| Crystal | Method | Remark | Result |
|---|---|---|---|
| graphite/1L gallium(II) sulfide junction | ML-r2SCAN+rVV10 with HSE06 band edges | this method failed a lab check | electron barrier 1.0 eV |
| interface of lead titanate with sodium niobate on Ba0.5Ca0.5SnO3(001) | an ML model of a dielectric-dependent hybrid + SOC | this method failed a lab check | electron barrier from the first layer into the second -0.2 eV |